These calculated values have been blurred a little, so none is exact

Crystal	Case	Theory	Binding energy of the complex (> 0 is attractive) for neutral defects [eV]
ferroelectric orthorhombic HfO₂	complex formed by Hf-site Sr and O-site N	approximate HSE06	2.76